Approximate values: calculated results with some random noise added.

The table lists the approximate r2SCAN activation energy of diffusion for diffusion of the Nb_Ag-Va_Ag complex in cubic Ag (#225, fcc) as 1.92 eV.
For the valence offset (film less substrate) of R-3m Sr3V2O8(01-12) on F-43m SiC(110), approximate r2SCAN+rVV10 with HSE06 band edges yields about -3.1 eV.
Applied to Al diffusing interstitially in cubic InP (#216, zinc-blende, q = +1), approximate r2SCAN gives the migration barrier (in all three dimensions) as 1.13 eV.
Note that the approximate r2SCAN+rVV10 with HSE06 band edges valence offset (film less substrate) for an orthorhombic ScAlN₂(010) [wurtzite (10-10)]/orthorhombic MgGeN₂(100) junction is about -0.27 eV.
For Li diffusing interstitially in hexagonal WSe₂ (#194, bulk 2H, q = +1), we find the approximate r2SCAN migration barrier (within the (0 0 1) plane) to be about 0.85 eV.
Estimated hole barrier from the lower sheet into the upper for 1L-WSTe/1L-Mo₀.₅W₀.₅Se₂ (remark: this method failed a lab check: barrier for holes) (approximate r2SCAN+rVV10 with HSE06 band edges): about -0.45 eV.
The approximate HSE06 (Ansatz, unrelaxed) result for the shift of the electron barrier of sample 7 of the contact of amorphous Ti₀.₅₀Si₀.₅₀ on silicon with Si replaced by B at plane 3, site 3 (4 Si neighbours) is 0.57 eV.
Checked the approximate r2SCAN segregation energy (from the interior of Ge) for Be in place of Ge or Si at the interface of Ge on Si(001) (0.84×10¹⁴ per cm²) and got 0.18 eV.
With exchange and correlation described by approximate r2SCAN, the segregation energy (from the interior of In0.5Al0.5As) for Se incorporated on As or P sites at the In₀.₅Al₀.₅As/InP(001) heterojunction interface (areal density 0.72 × 10¹⁴ cm⁻²) is about -0.16 eV.
Q: What is the approximate r2SCAN segregation energy at the deepest site for P in hcp Co at 800 K? A: -0.1 eV.
Note that the approximate r2SCAN segregation energy per defect for a (202̄1) GB in Ru with S occupying interstitial site 1 and O substituting for Ru at the expanded site is about -1.84 eV.
As for C in place of Ge or Si at the interface of Si0.5Ge0.5 on Si(001) (0.84×10¹⁴ per cm²) (remark: the alloy is an ordered stand-in), the segregation energy (from the interior of Si) with approximate r2SCAN comes out at 0.00 eV.
The upper bound on the migration barrier (in all three dimensions) obtained with approximate r2SCAN for Cl diffusing interstitially in cubic Y₃Al₅O₁₂ (#230, garnet, q = -1) (remark: In r2SCAN a form with the displaced host atom further from the guest, or the host further rearranged, lies up to 0.7 eV below the lowest compact form) is 1.0 eV.
The approximate HSE06 value of the energy relative to the main interface site (as an interstitial, in the interface) for Na_i at the GaAs/Ge(110) heterointerface (areal density 1.46 × 10¹⁴ cm⁻²) is 0.00 eV.
Turning to the (Va_Ga–Hᵢ) defect complex in beta-Ga₂O₃ (#12) (remark: the host may rearrange around v_Ga–H_i(+1); v_Ga–H_i can rearrange into a lower defect), the approximate HSE06 metastable transition level below conduction band (+1/0) amounts to 2.0 eV.
